At the ML-DFT (r2SCAN) level, Ca₃ZnGe₃ (space group C2/m) shows a hydrostatic bulk modulus of 53 GPa.